Machine-learning estimates, not calculations

When Cmcm TaB(010) grown on R-3m CaCN<sub>2</sub>(11-20) is calculated with ML-predicted r2SCAN+rVV10 (remark: this method failed a lab check: work of separation), the work of separation (WoS) is 1.77 J m⁻².
We ran ML-predicted r2SCAN+rVV10 on Pm-3m Pd3Sn(111) on P4/nmm PrOI(001) (remark: this method failed a lab check: work of separation) and found that its work of separation (WoS) is 0.41 J m⁻².